Note: every value here is a machine-learned estimate of the named method's result; none was calculated or measured. Some random noise has been added.

Modelling W (110)/MnP-structured PtSi (111) with hydrogen at an areal density of 6.8 nm^-2 between film and substrate (remark: this method has passed no lab check, and failed one on pairs that react) with ML-r²SCAN+rVV10, one finds that the relaxed separation work (lower of the values for leaving the impurity on the film or on the substrate) is 3.0 J m-2.
The ML-DFT-HSE06 prediction for the E_b for neutral defects (positive means attraction) of a vanadium interstitial paired with silicon substituting for oxygen in ferroelectric orthorhombic hafnia is 2.4 eV.
We report the ML-DFT-HSE06 pair binding energy for neutral defects (positive means attraction) for the Ni-Ti pair (Ni<sub>Zn</sub>–Ti<sub>i</sub>) in wurtzite zinc monoxide as 3.8 eV.
Based on ML-DFT-HSE06, the association energy (neutral defects, energy cost of separating the pair) for a vanadium interstitial defect adjacent to Bi at a substitutional site in diamond-cubic germanium (Fd3̄m) is estimated at about 0.38 eV.
Note on Ru (0001) deposited over nitrogen at 5.6 atoms per nm² on rock salt-structured MgO (110) (remark: not checked against measurements): film-substrate work of separation (including relaxation, with the impurity remaining on the surface where it is more stable) with ML-DFT-r2SCAN is 1.4 J m-2.
Going by ML-DFT-r2SCAN, the dopant segregation energy (positive if the dopant prefers the semiconductor interior to every interface site) for substitutional tin where amorphous Zr$_{0.9}$Al$_{0.1}$O$_{1.95}$ meets Si (100) (remark: an idealized interface; a learned potential made the glass) should be -0.2 eV.
We consider Mg on Si's site next to P on Si's site in diamond cubic Si (Fd-3m), for which the ML-DFT-HSE06 binding energy E_b for neutral defects (positive means attraction) is about 2.1 eV.
For the interface between Sb (0001) and ruthenium diboride-structured RuB$_2$ (110) containing 6.8e14 chlorine atoms per square centimetre (remark: this method has passed no lab check, and failed one on pairs that react), we find the ML-r²SCAN+rVV10 work of separation (relaxed, with the impurity staying on whichever surface gives the lower energy) to be 0.4 J m-2.
The entry for a single chromium interstitial at the interface of Si (100) with an overlayer of amorphous Ho$_2$Si$_2$O$_7$ (remark: an idealized interface; a learned potential made the glass) records the ML-DFT-r2SCAN interface segregation energy (referenced to the dopant inside the semiconductor, negative if the best interface site attracts it) as -2.0 eV.
The value we adopt for the ML-DFT-HSE06 binding energy Eb for neutral pair from neutral constituents (energy released on pairing) of the La_Ge-Na_i associate in α-Ge is 1.7 eV.
In the ML-DFT-HSE06 description of a nearest-neighbor Mn_{Zn}–Agᵢ pair in zinc-blende ZnS, the binding energy (positive if they attract) (between neutral defects) is about 0.7 eV.
With exchange and correlation described by ML-DFT-HSE06, the pair binding energy (isolated defects minus complex) for neutral defects for a Cd–Cr defect pair (Cd_Si–Cr_Si) in zinc-blende SiGe (atomically ordered alloy) is 0.49 eV.
The ML-DFT-r2SCAN result for the minimum segregation energy (interface minus semiconductor interior, at the most favourable site) of a single palladium interstitial located at the Si (110)/Ca$_5$Ge$_3$ boundary (remark: an idealized interface) is -2.4 eV.
What does ML-r²SCAN+rVV10 give for the work of separation of the Ag (111)/rhombohedral MoB2-structured MoB$_2$ (01$\bar{1}$2) junction incorporating boron at 10.4 atoms per nm² (remark: this method has passed no lab check, and failed one on pairs that react)? 1.9 J m-2.
Evaluating the solute segregation energy (energy with the dopant at its preferred interface site less that with it in the semiconductor) for substitutional zinc on the Si site at an interface site in the TiAl$_3$/Si (111) stack (remark: an idealized interface) with ML-DFT-r2SCAN gives -1.3 eV.
With the ML-DFT-r2SCAN functional, the segregation energy (minimum dopant energy over interface sites minus its energy within the semiconductor) for an interface between amorphous Zn$_{0.7}$Zr$_{0.3}$O$_{1.3}$ and Si (100) containing gallium occupying one Si site (remark: an idealized interface; a learned potential made the glass) works out to 0.3 eV.
For the E<sub>bind</sub> for neutral defects (positive means attraction) for the Fe–Mn complex (Fe<sub>Si</sub>–Mn<sub>i</sub>) in zinc blende Si<sub>0.5</sub>Ge<sub>0.5</sub> (ordered arrangement of the alloy atoms), the ML-DFT-HSE06 value is 1.7 eV.
We consider a complex of Ag in an interstitial position and a Ba substitutional (Agᵢ–Ba_Si) in diamond cubic Si (Fd3̄m), for which the ML-DFT-HSE06 binding energy (positive if they attract) (between neutral defects) is 2.7 eV.
